Predictions of a model fitted to DFT for possibly hypothetical materials (not simulated directly)

| formula | symmetry | functional | remark | result |
|---|---|---|---|---|
| orthorhombic yttrium zirconium silicide (Y5Zr5Si6) | Amm2 | ML-DFT (r2SCAN) | - | bulk modulus 99 GPa |
| SrZrO3–KNbO3 heterointerface, pseudomorphic on KTaO3(001) | - | an ML model of a dielectric-dependent hybrid + spin-orbit coupling | this method failed a lab check | electron barrier from the first layer into the second -2.56 eV |